ML estimates for materials that may not exist

barium oxide BaO (space group Fm-3m), substitutional N impurity at the O site (NO) by ML-r2SCAN with HSE06 band edges (remark: further charges may be stable) => transition level below conduction band (0/-1) 1.1 eV